Surrogate-model predictions

| Crystal | Space group | System | Functional | Charge-conserving binding energy for W_Hf(-1) + Y_Hf(-1) → W_Hf–Y_Hf(-2) [eV] |
|---|---|---|---|---|
| HfO2 | Pca21 | single W atom replacing Hf in the first coordination shell of a single Y atom replacing Hf | ML-estimated HSE06 | -0.06 |